ML estimates for possibly hypothetical materials (not simulated directly).

Compound, Theory, Remark, "Effective work of adhesion min(W_sep, 2γ_metal) [J m⁻²]"
CuPd(110)/YB6(111), ML-r²SCAN+rVV10, this method failed a lab check, 2.58
Rh(001) on NbSi2(11−21) (C40 structure), ML-r²SCAN+rVV10, this method failed a lab check, 5.4
Na(110)/TeO2(100), ML-r²SCAN+rVV10, this method failed a lab check, 0.51
Rh(111) on Ta-ended Ta2N(10−11) (ε-Fe2N structure), ML-r²SCAN+rVV10, this method failed a lab check, 5.4
Sc(0001)/RuB2(110), ML-r²SCAN+rVV10, this method failed a lab check, 3.01
RuAl(110)/ZnTiO3(10−14), ML-r²SCAN+rVV10, this method failed a lab check, 1.54
Ti(0001) on TiN(001) (rock salt structure), ML-r²SCAN+rVV10, this method failed a lab check, 3.29
Sc(0001)/PbWO4(101), ML-r²SCAN+rVV10, this method failed a lab check, 1.89
Ta(110)/KCl(110), ML-r²SCAN+rVV10, this method failed a lab check, 0.58
Ru(0001)/CeO2(111), ML-r²SCAN+rVV10, this method failed a lab check, 2.00
Ag(111)/NbSi2(0001), ML-r²SCAN+rVV10, this method failed a lab check, 2.26
Pd(111)/MgF2(101), ML-r²SCAN+rVV10, this method failed a lab check, 0.59
TiAl(101) on W-ended WC(0001) (tungsten carbide structure), ML-r²SCAN+rVV10, this method failed a lab check, 4.25
Bi(0001) on Zr-ended SrZrO3(010) (orthorhombic perovskite structure), ML-r²SCAN+rVV10, this method failed a lab check, 0.413
Sr(111)/quartz-structured SiO2(0001), ML-r²SCAN+rVV10, this method failed a lab check, 0.272
Y(0001) on Ti2N(110) (anti-rutile structure), ML-r²SCAN+rVV10, this method failed a lab check, 2.43
Ir(111) on TiAl-ended Ti3AlC(001) (antiperovskite structure), ML-r²SCAN+rVV10, this method failed a lab check, 4.86
AgMg(110)/RuO2(110), ML-r²SCAN+rVV10, this method failed a lab check, 2.16
Pt(001)/Ca-ended CaZrO3(010), ML-r²SCAN+rVV10, this method failed a lab check, 1.49
Ag(001) on BN(0001) (layered boron nitride structure), ML-r²SCAN+rVV10, this method failed a lab check, 0.418
Re(0001)/RuB2(110), ML-r²SCAN+rVV10, this method failed a lab check, 5.0
TiN(001)/Ta2Si(112), ML-r²SCAN+rVV10, this method failed a lab check, 2.50
Pt(001) on Ni2B(101) (CuAl2 structure), ML-r²SCAN+rVV10, this method failed a lab check, 4.48
Cd(0001)/TaC(110), ML-r²SCAN+rVV10, this method failed a lab check, 0.92